Values estimated by a neural network for real and hypothetical materials (not calculations).

Compound	Space group	Functional	Resistivity ρ at 300 K [μΩ-cm]
Ir5La	P6/mmm	ML-PBEsol + SOC	49
Ba2Ge2C3	P-31m	ML-PBEsol	34.5